# Surrogate-model predictions for possibly hypothetical materials (not simulated directly)

Ag4 Ca2 Ga1 Rh3 in P-4m2 by ML-DFT-r2SCAN → unscreened Drude plasma energy 3.60 eV
Pt2 Sc1 Sn1 in Fm-3m by ML-DFT-r2SCAN → unscreened Drude plasma energy 5.89 eV